Source of all values: a machine-learned model estimating the named method's output, not calculations or measurements. Some random noise has been added.

According to estimated DFT-HSE06, the binding energy (energy cost of separating the pair) for neutral pair from neutral constituents for the complex formed by a zinc interstitial defect and a hydrogen interstitial defect (Zn_i–H_i) in CdTe (cadmium telluride) equals 1.69 eV.
For the E_b (> 0 is attractive) for neutral defects for interstitial Hf next to interstitial Mn in ZrSiO4 (I41/amd), the estimated DFT-HSE06 value is 0.2 eV.
Turning to a pair made of Te substituting for N and the Nb interstitial in β-Si$_3$N$_4$, the estimated DFT-HSE06 binding energy (positive if they attract) (between neutral defects) amounts to -0.4 eV.
Within the estimated DFT-HSE06 approximation, the pairing energy (neutral pair from neutral constituents, positive if bound) for a Se atom occupying an O lattice site paired with interstitial Zr in quartz-type germanium dioxide takes the value -0.25 eV.
Within the estimated DFT-HSE06 approximation, the defect-pair binding energy (all species neutral, positive for attraction) for substitutional C on the Se site paired with the Ta adatom at nearest-neighbour distance in 1L MoSe2 takes the value 1.5 eV.
